{"compound": "La2PtO5", "space_group": "C2/c", "system": "Pt vacancy, in the growth that favours it most", "method": "ML-r2SCAN with HSE06 band edges", "remark": "further charges may be stable", "E_form (EF at midgap) [eV]": 1.46}
{"compound": "AlSc3O6", "space_group": "R-3, No. 148", "system": "Al_i center, defect formation energy minimized over growth conditions", "method": "ML-r2SCAN with HSE06 band edges", "remark": "further charges may be stable", "E_form (EF at midgap) [eV]": -0.01}
{"compound": "RbLaW2O8 (rubidium lanthanum tungstate)", "space_group": "C2/m, No. 12", "system": "Br_O center", "method": "an ML model of the study of a defect (r2SCAN, against HSE06's band edges)", "remark": "further charges may be stable", "defect formation energy at mid-gap under the most favorable growth conditions [eV]": 1.02}
{"compound": "CdHoCsTe3", "space_group": "Cmcm, No. 63", "system": "H_i center, defect formation energy minimized over growth conditions", "method": "ML-r2SCAN+rVV10 with HSE06 band edges", "remark": "further charges may be stable", "E_form (EF at midgap) [eV]": 1.90}
{"compound": "Pb2PoTe", "space_group": "I41/amd, No. 141", "system": "N_Po center, defect formation energy minimized over growth conditions", "method": "ML-r2SCAN with HSE06 band edges", "remark": "further charges may be stable", "E_form (EF at midgap) [eV]": 2.94}
{"compound": "GaAg2BS4", "space_group": "I-4, No. 82", "system": "Sr_Ag center, defect formation energy minimized over growth conditions", "method": "ML-r2SCAN with HSE06 band edges", "remark": "further charges may be stable", "E_form (EF at midgap) [eV]": 1.90}
{"compound": "AlCa3N3", "space_group": "P21/c, No. 14", "system": "C_N center, defect formation energy minimized over growth conditions", "method": "ML-r2SCAN with HSE06 band edges", "remark": "further charges may be stable", "E_form (EF at midgap) [eV]": 2.16}
{"compound": "TlNdS2", "space_group": "R-3m", "system": "P on S's site, in the growth that favours it most", "method": "ML-r2SCAN+rVV10 with HSE06 band edges", "remark": "further charges may be stable", "E_form (EF at midgap) [eV]": 0.76}
{"compound": "AgAlTe2 (silver aluminium telluride)", "space_group": "Pna21, No. 33", "system": "Mn_Al center", "method": "an ML model of the study of a defect (r2SCAN, against HSE06's band edges)", "remark": "further charges may be stable", "defect formation energy at mid-gap under the most favorable growth conditions [eV]": -0.08}
{"compound": "NbSrSbO6", "space_group": "P-31c, No. 163", "system": "Ni_Sr center, defect formation energy minimized over growth conditions", "method": "ML-r2SCAN with HSE06 band edges", "remark": "further charges may be stable", "E_form (EF at midgap) [eV]": 1.91}
{"compound": "CuBaAs", "space_group": "P63/mmc, No. 194", "system": "V_Ba center, defect formation energy minimized over growth conditions", "method": "ML-r2SCAN with HSE06 band edges", "remark": "further charges may be stable", "E_form (EF at midgap) [eV]": 0.57}
{"compound": "Ga2PtSiS6", "space_group": "P-4, No. 81", "system": "V_S center, defect formation energy minimized over growth conditions", "method": "ML-r2SCAN+rVV10 with HSE06 band edges", "remark": "further charges may be stable", "E_form (EF at midgap) [eV]": 1.96}
{"compound": "AlCd2AgTe4", "space_group": "I-4, No. 82", "system": "Zn_Ag center, defect formation energy minimized over growth conditions", "method": "ML-r2SCAN with HSE06 band edges", "remark": "further charges may be stable", "E_form (EF at midgap) [eV]": 0.36}
{"compound": "kesterite SnBeCu2Se4", "system": "H_i center", "method": "an ML model of the study of a defect (r2SCAN, against HSE06's band edges)", "remark": "further charges may be stable", "defect formation energy at mid-gap under the most favorable growth conditions [eV]": 1.70}
{"compound": "BiVO4 (bismuth orthovanadate)", "space_group": "I41/amd, No. 141", "system": "Cr_V center, defect formation energy minimized over growth conditions", "method": "ML-r2SCAN with HSE06 band edges", "remark": "further charges may be stable", "E_form (EF at midgap) [eV]": -0.25}
{"compound": "ordered Ga0.25Al0.75As", "space_group": "P-43m, No. 215", "system": "Fe_Ga center, defect formation energy minimized over growth conditions", "method": "ML-r2SCAN with HSE06 band edges", "remark": "further charges may be stable", "E_form (EF at midgap) [eV]": 1.10}
{"compound": "Ti3Pb2O8", "space_group": "C2/m, No. 12", "system": "Al_Ti center", "method": "an ML model of the study of a defect (r2SCAN+rVV10, against HSE06's band edges, with one trapped carrier's self-interaction removed)", "remark": "further charges may be stable", "defect formation energy at mid-gap under the most favorable growth conditions [eV]": -0.20}
{"compound": "GaTaO4 (gallium orthotantalate)", "space_group": "P2/c, No. 13", "system": "F_O center, defect formation energy minimized over growth conditions", "method": "ML-r2SCAN with HSE06 band edges", "remark": "further charges may be stable", "E_form (EF at midgap) [eV]": -0.65}
{"compound": "Sr2Ge2Se5", "space_group": "P21/c", "system": "As on Se's site, in the growth that favours it most", "method": "ML-r2SCAN+rVV10 with HSE06 band edges", "remark": "further charges may be stable", "E_form (EF at midgap) [eV]": 0.92}
{"compound": "YF3 (yttrium trifluoride)", "space_group": "Pnma, No. 62", "system": "Zr_Y center, defect formation energy minimized over growth conditions", "method": "ML-r2SCAN with HSE06 band edges", "remark": "further charges may be stable", "E_form (EF at midgap) [eV]": -1.30}
{"compound": "SrZnO2 (strontium zincate)", "space_group": "Pnma, No. 62", "system": "Zn_i center, defect formation energy minimized over growth conditions", "method": "ML-r2SCAN with HSE06 band edges", "remark": "further charges may be stable", "E_form (EF at midgap) [eV]": 1.95}
{"compound": "Cu2BaSe2", "space_group": "Pnma, No. 62", "system": "V_Cu center", "method": "an ML model of the study of a defect (r2SCAN, against HSE06's band edges)", "remark": "further charges may be stable", "defect formation energy at mid-gap under the most favorable growth conditions [eV]": -0.47}
{"compound": "RuAl3O6", "space_group": "R32, No. 155", "system": "H_i center, defect formation energy minimized over growth conditions", "method": "ML-r2SCAN with HSE06 band edges", "remark": "further charges may be stable", "E_form (EF at midgap) [eV]": 1.51}
{"compound": "BaZnAsF", "space_group": "P4/nmm", "system": "Li on Zn's site, in the growth that favours it most", "method": "ML-r2SCAN with HSE06 band edges", "remark": "further charges may be stable", "E_form (EF at midgap) [eV]": -0.30}
{"compound": "Cd2SiO4 (cadmium orthosilicate)", "space_group": "R-3, No. 148", "system": "vanadium replacing silicon", "method": "an ML model of the study of a defect (r2SCAN, against HSE06's band edges)", "remark": "further charges may be stable", "defect formation energy at mid-gap under the most favorable growth conditions [eV]": -1.03}
{"compound": "Al2AsP", "space_group": "R3m", "system": "As vacancy, in the growth that favours it most", "method": "ML-r2SCAN+rVV10 with HSE06 band edges", "remark": "further charges may be stable", "E_form (EF at midgap) [eV]": 2.92}
{"compound": "Cs3CaSn2Br9", "space_group": "Pnma", "system": "interstitial H", "method": "an ML model of the study of a defect (r2SCAN+rVV10, against HSE06's band edges)", "remark": "further charges may be stable", "defect formation energy at mid-gap under the most favorable growth conditions [eV]": 1.54}
{"compound": "InGeSe", "space_group": "R-3m, No. 166", "system": "As_Se center, defect formation energy minimized over growth conditions", "method": "ML-r2SCAN+rVV10 with HSE06 band edges", "remark": "further charges may be stable", "E_form (EF at midgap) [eV]": 0.64}
{"compound": "InNi2Hf2Sb", "space_group": "I-42d, No. 122", "system": "Fe_In center", "method": "an ML model of the study of a defect (r2SCAN, against HSE06's band edges)", "remark": "further charges may be stable", "defect formation energy at mid-gap under the most favorable growth conditions [eV]": 2.17}
{"compound": "Nb7TaLi8O24", "space_group": "R3, No. 146", "system": "N_O center, defect formation energy minimized over growth conditions", "method": "ML-r2SCAN with HSE06 band edges", "remark": "further charges may be stable", "E_form (EF at midgap) [eV]": 2.32}
{"compound": "BiB2O4F", "space_group": "P32, No. 145", "system": "Be_B center, defect formation energy minimized over growth conditions", "method": "ML-r2SCAN with HSE06 band edges", "remark": "further charges may be stable", "E_form (EF at midgap) [eV]": -0.23}
{"compound": "In2MgGeN4", "space_group": "I-42m, No. 121", "system": "W_Ge center", "method": "an ML model of the study of a defect (r2SCAN, against HSE06's band edges)", "remark": "further charges may be stable", "defect formation energy at mid-gap under the most favorable growth conditions [eV]": -0.73}